Machine-learning estimates, not calculations

{"formula": "wurtzite AlN", "case": "Mg replacing Al paired with Sn replacing Al", "xc": "ML-predicted HSE06", "binding energy (positive if they attract) (Fermi level at the conduction band's bottom) [eV]": -0.32}
{"formula": "C", "sg": "Fd-3m", "case": "substitutional Mg impurity paired with the Ni interstitial", "xc": "surrogate HSE06", "binding energy (positive if they attract) (Fermi level at the valence band's top) [eV]": 2.5}
{"formula": "zircon-type HfSiO4", "case": "oxygen–silicon divacancy", "xc": "ML-estimated HSE06", "binding energy (positive if they attract) (v_O(+2) + v_Si(-1) → v_O–v_Si(+1)) [eV]": 3.91}
{"formula": "Si2N2O", "sg": "Cmc2_1", "case": "Ca replacing Si paired with Na replacing Si", "xc": "ML-estimated HSE06", "binding energy (positive if they attract) (Ca_Si(-2) + Na_Si(-1) → Ca_Si–Na_Si(-3)) [eV]": 0.13}
{"formula": "bixbyite In2O3", "sg": "Ia-3", "case": "Br replacing O paired with Si replacing In", "xc": "ML-predicted HSE06", "binding energy (positive if they attract) (between neutral defects) [eV]": 0.06}
{"formula": "o-HfO2", "sg": "Pca2_1", "case": "Y replacing Hf paired with the Cu interstitial", "xc": "ML-predicted HSE06", "binding energy (positive if they attract) (Y_Hf(-1) + Cu_i(+1) → Y_Hf–Cu_i(0)) [eV]": 0.3}
{"formula": "fluorite CaF2", "case": "Cl replacing F paired with O replacing F", "xc": "ML-estimated HSE06", "binding energy (positive if they attract) (between neutral defects) [eV]": 0.71}
{"formula": "monoclinic ZrO2", "sg": "P21/c", "case": "interstitial Cl next to interstitial H", "xc": "ML-predicted HSE06", "binding energy (positive if they attract) (Cl_i(-1) + H_i(+1) → Cl_i–H_i(0)) [eV]": 0.77}
{"formula": "4H-SiC", "sg": "P6_3mc", "case": "Cl replacing Si paired with vanadium replacing C", "xc": "ML-estimated HSE06", "binding energy (positive if they attract) (Cl_Si(0) + vanadium_C(0) → Cl_Si–vanadium_C(0)) [eV]": 2.46}
{"formula": "rutile SnO2", "sg": "P4_2/mnm", "case": "N replacing O paired with S replacing O", "xc": "ML-estimated HSE06", "binding energy (positive if they attract) (N_O(-1) + S_O(0) → N_O–S_O(-1)) [eV]": 0.14}
{"formula": "diamond cubic Si", "sg": "Fd-3m", "case": "F interstitial paired with interstitial Si", "xc": "ML-HSE06", "binding energy (positive if they attract) (Fermi level at the conduction band's bottom) [eV]": 1.61}
{"formula": "zinc-blende GaAs", "case": "P replacing Ga paired with the Fe interstitial", "xc": "surrogate HSE06", "binding energy (positive if they attract) (P_Ga(+2) + Fe_i(+1) → P_Ga–Fe_i(+3)) [eV]": -0.64}